Surrogate-model predictions

- In0.5Ga0.5As, with In and Ga in alternate (001) planes (the real alloy is mostly random), diffusing W interstitials in the +6 charge state: ML-r2SCAN migration barrier 2.04 eV
- ZrSiO4 (I41/amd), -1 state of As interstitial, zircon-type: ML-estimated r2SCAN migration energy 0.7 eV
- CdTe (F-43m), Mo_int [+1], zinc-blende: estimated HSE06 long-range migration barrier 0.88 eV
- GaSb (F-43m), S migration by the interstitial mechanism, zinc-blende, charge +2: ML-estimated HSE06 migration barrier 0.98 eV
- SiC (P63mc), vacancy-mediated Zn diffusion, 4H, on Si's site, paired with a vacancy of Si, charge 0: ML-HSE06 migration barrier 5.16 eV
- GeO2 (P3121), Mo interstitial, q = +3, α-quartz: ML-HSE06 migration barrier 0.94 eV
- Ge, Sb_int [-1], diamond-cubic: ML-predicted HSE06 migration barrier 0.93 eV
- Si (Fd-3m), Mn_int carrying total charge +3, diamond-cubic: ML-estimated r2SCAN kinetic barrier to long-range diffusion 0.83 eV
- wurtzite BeO, Ga(i) with charge 0: ML-predicted r2SCAN diffusion barrier 1.05 eV
- diamond, substitutional Ru on the C sublattice diffusing with a C vacancy in the 0 charge state: estimated r2SCAN diffusion barrier 8.21 eV
- zinc-blende GaP, As_int in charge state +1: estimated r2SCAN activation energy for migration 0.61 eV
- ZrO2 (P42/nmc), B on interstitial sites in charge state +1, tetragonal: ML-predicted HSE06 energy barrier for diffusion (excluding formation) 1.32 eV
- CaF2, Se_F with a neighbouring V_F with charge -2, fluorite-type: surrogate r2SCAN migration energy 2.94 eV
- θ-Al2O3, I interstitial with charge -1: ML-estimated HSE06 energy barrier for diffusion (excluding formation) 1.09 eV
- LaAlO3 (R-3c), Be in interstitial configuration [+2], rhombohedral: ML-estimated r2SCAN migration barrier 1.33 eV
- InGaZnO4 (P2/m), Pt migration by the interstitial mechanism, ordered crystalline, charge 0: ML-r2SCAN activation energy for migration 1.28 eV
- zinc-blende AlAs, +2 state of Se_As–V_As pair: ML-predicted r2SCAN migration barrier 2.52 eV
- Cu2O, interstitially diffusing P with charge +3, cuprite: surrogate HSE06 migration energy 1.13 eV
- SnO2, Pt(i)(0), rutile: surrogate r2SCAN migration energy 0.78 eV
- α-quartz SiO2, Cu_int carrying total charge +2: surrogate r2SCAN rate-limiting migration barrier 0.23 eV
- Si2N2O, Bi interstitial with charge -1, orthorhombic: ML-predicted r2SCAN activation energy for migration 1.04 eV
- SnO (P4/nmm), Mn interstitial carrying total charge +3, tetragonal: ML-predicted r2SCAN migration barrier 0.74 eV
- ZnTe (F-43m), Ti_Zn + V_Zn complex in the -3 charge state, zinc-blende: estimated HSE06 rate-limiting migration barrier 1.53 eV
- rock-salt TiC, Ti-site In with an adjacent Ti vacancy: ML-estimated r2SCAN diffusion barrier 5.33 eV